ML-r2SCAN+rVV10 gives the cubic LaTe(100)/orthorhombic TiSi(110) interface (remark: this method failed a lab check) a work of separation of 1.43 J/m².

ML-r2SCAN+rVV10 predicts that the cubic BaZrO3(110)/cubic Na2Se(111) interface (remark: this method failed a lab check) has a work of separation of 0.52 J/m².

ML-r2SCAN+rVV10 gives the orthorhombic Hf3AlN(021)/tetragonal CuAlS2(101) interface (remark: this method failed a lab check) a work of separation of 2.25 J/m².

ML-r2SCAN+rVV10 gives the cubic ZnSe(100)/cubic BaO(100) interface, lattice match 2 (remark: this method failed a lab check) a work of separation of 0.94 J/m².

ML-r2SCAN+rVV10 gives the orthorhombic Ba5Sb4(100)/rhombohedral RbNdS2(10-14) interface (remark: this method failed a lab check) a work of separation of 0.52 J/m².

ML-r2SCAN+rVV10 predicts that the trigonal MgCl2(0001)/chalcopyrite MgGeP2(100) interface (remark: this method failed a lab check) has a work of separation of 0.15 J/m².

ML-r2SCAN+rVV10 gives Pm-3m LuMg(100) on Pm-3m CsPbCl3(110) (remark: this method failed a lab check) a work of separation of 1.76 J/m².

ML-r2SCAN+rVV10 predicts that P63/mmc MnSb(10-11) on Pm-3m NiAl(110) (remark: this method failed a lab check) has a work of separation of 2.09 J/m².

ML-r2SCAN+rVV10 gives the tetragonal TaP(001)/monoclinic TiS3(101) interface (remark: this method failed a lab check) a work of separation of 3.84 J/m².

ML-r2SCAN+rVV10 gives the D03 LaMg3(111)/cubic CoAl(110) interface (remark: this method failed a lab check) a work of separation of 2.60 J/m².

ML-r2SCAN+rVV10 predicts that the rhombohedral Ge4As2Te7(0001)/zircon-type ZrSiO4(100) interface (remark: this method failed a lab check) has a work of separation of 0.33 J/m².

ML-r2SCAN+rVV10 predicts that the tetragonal MoO2(101)/β-Co(111) interface, lattice match 2 (remark: this method failed a lab check) has a work of separation of 2.76 J/m².

ML-r2SCAN+rVV10 predicts that the hexagonal NbSe2(0001)/monoclinic LuNbO4(010) interface (remark: this method failed a lab check) has a work of separation of 0.35 J/m².

ML-r2SCAN+rVV10 predicts that P-3m1 HfS2(0001) on I4/mmm Ba2ZrO4(001) (remark: this method failed a lab check) has a work of separation of 0.39 J/m².

ML-r2SCAN+rVV10 gives the cubic Laves phase PrMg2(100)/orthorhombic Y3TaO7(010) interface (remark: this method failed a lab check) a work of separation of 1.38 J/m².

ML-r2SCAN+rVV10 gives Fm-3m Pd(111) on P21 HfZrO4(001) [ferroelectric hafnia (100)], fit 3 (remark: this method failed a lab check) a work of separation of 1.43 J/m².

ML-r2SCAN+rVV10 gives F-43m GaSb(110) on P42/mnm TiO2(101) (remark: this method failed a lab check) a work of separation of 0.46 J/m².

ML-r2SCAN+rVV10 predicts that the rhombohedral RbLaO2(10-14)/cubic ZnS(100) interface (remark: this method failed a lab check) has a work of separation of 1.03 J/m².

ML-r2SCAN+rVV10 gives the body-centered cubic Li(100)/scheelite-type CaWO4(001) interface (remark: this method failed a lab check) a work of separation of 0.97 J/m².

ML-r2SCAN+rVV10 predicts that the cubic CsPbCl3(100)/rhombohedral Ca2AsI(10-14) interface (remark: this method failed a lab check) has a work of separation of 0.68 J/m².

ML-r2SCAN+rVV10 gives the orthorhombic YGe3(010)/scheelite-type CaWO4(001) interface (remark: this method failed a lab check) a work of separation of 1.55 J/m².

ML-r2SCAN+rVV10 predicts that the cubic SrO(100)/α-Bi2Ti4O11(201) interface (remark: this method failed a lab check) has a work of separation of 0.89 J/m².

ML-r2SCAN+rVV10 gives the cubic Ni3Ge(100)/tetragonal Tb2O2Te(102) interface, lattice match 2 (remark: this method failed a lab check) a work of separation of 1.77 J/m².

ML-r2SCAN+rVV10 gives Pm-3m YPt3(110) on Im-3m W(110) (remark: this method failed a lab check) a work of separation of 5.07 J/m².

ML-r2SCAN+rVV10 predicts that Fd-3m MgSc2S4(100) on I41/amd ScVO4(101) (remark: this method failed a lab check) has a work of separation of 1.03 J/m².

ML-r2SCAN+rVV10 predicts that the hexagonal La10Si8O3(10-10)/hexagonal close-packed Lu(10-10) interface (remark: this method failed a lab check) has a work of separation of 2.23 J/m².

ML-r2SCAN+rVV10 gives the tetragonal CuAl2(101)/anti-K2NiF4-type Ca4P2O(001) interface (remark: this method failed a lab check) a work of separation of 1.10 J/m².

ML-r2SCAN+rVV10 gives the tetragonal Cs2HgO2(001)/antiferroelectric PbZrO3(001) interface (remark: this method failed a lab check) a work of separation of 1.13 J/m².

ML-r2SCAN+rVV10 gives the L-Mg2NF(001)/cubic ScNiSb(110) interface (remark: this method failed a lab check) a work of separation of 1.06 J/m².

ML-r2SCAN+rVV10 gives the trigonal Zr5Te6(11-20)/orthorhombic GeS(001) interface (remark: this method failed a lab check) a work of separation of 1.03 J/m².

ML-r2SCAN+rVV10 gives Pa-3 MgTe2(100) on Pm-3m BaSnO3(100) (remark: this method failed a lab check) a work of separation of 0.88 J/m².

ML-r2SCAN+rVV10 predicts that the rhombohedral B(10-11)/cubic FeCo(110) interface, lattice match 2 (remark: this method failed a lab check) has a work of separation of 4.29 J/m².